Machine-learning estimates, not calculations

An aluminum-on-scandium substitution next to manganese at an interstitial site in cubic Sc₂O₃ [Ia3̄] was studied in ML-predicted HSE, where its complex binding energy for (Al_Sc–Mnᵢ)¹⁻ from Al_Sc⁰ + Mnᵢ¹⁻ (positive = bound) equals 0.61 eV.

Oxygen on the hafnium site next to oxygen on the hafnium site in HfZrO₄ [Pc] (alloy with ordered site occupancy) was studied in estimated HSE, where its complex binding energy for (O_Hf–O_Hf)¹⁺ from O_Hf⁰ + O_Hf¹⁺ (positive = bound) equals 1.26 eV.

A zinc-on-silicon substitution next to an oxygen interstitial in α-quartz SiO₂ was studied in ML-HSE, where its complex binding energy for (Zn_Si–Oᵢ)⁴⁻ from Zn_Si²⁻ + Oᵢ²⁻ (positive = bound) equals -2.33 eV.

Within ML-predicted r²SCAN, migration of the Sn_Zr–V_Zr pair in rock-salt ZrN [Fm3̄m] is found to have a migration barrier of 3.53 eV.

A lithium-on-zirconium substitution next to vanadium at an interstitial site in monoclinic ZrO₂ was studied in ML-estimated HSE, where its complex binding energy for (Li_Zr–vanadiumᵢ)²⁺ from Li_Zr¹⁻ + vanadiumᵢ³⁺ (positive = bound) equals 2.19 eV.

Al on Sn's site next to B on Sn's site in rutile SnO2 [P42/mnm] was studied in ML-HSE (remark: shallow levels aren't counted), where its trap level Et − Ev (1+/0) equals 0.56 eV.

Indium hopping between interstitial positions in wurtzite BeO [P6₃mc] (charge state +3) was studied in ML-r²SCAN, where its migration barrier equals 1.73 eV.

Cobalt hopping between interstitial positions in zinc-blende GaSb [F4̄3m] (charge state 0) was studied in ML-estimated r²SCAN, where its migration barrier equals 0.25 eV.

Chlorine at an interstitial site next to an oxygen interstitial in rutile TiO₂ was studied in surrogate HSE, where its complex binding energy for (Clᵢ–Oᵢ)³⁻ from Clᵢ¹⁻ + Oᵢ²⁻ (positive = bound) equals 0.3 eV.

Within ML-estimated r²SCAN, migration of the O_Cu–V_Cu pair in fcc Cu [Fm3̄m] is found to have a migration barrier of 0.64 eV.

Y on In's site next to interstitial F in bixbyite In2O3 [Ia-3] was studied in ML-HSE, where its complex binding energy for (Y_In–Fᵢ)¹⁺ from Y_In⁰ + Fᵢ¹⁺ (positive = bound) equals 0.4 eV.

Ga on C's site next to interstitial F in C [Fd-3m] was studied in ML-HSE, where its complex binding energy for (Ga_C–Fᵢ)¹⁻ from Ga_C⁰ + Fᵢ¹⁻ (positive = bound) equals 1.02 eV.